Properties predicted by machine learning (not first-principles results).

When MgNiCo3O8 (R-3m) is calculated with ML-r²SCAN+U (remark: without LO-TO splitting), the highest zone-center phonon frequency is 643 cm-1.
When lithium metaniobate (LiNbO₃) (P-31c, No. 163) is calculated with ML-r²SCANh (remark: without LO-TO splitting), the highest zone-center phonon frequency is 823 cm-1.